According to ML-r2SCANh, Zn3V4O13 in C2/c has a static dielectric constant of 10.2.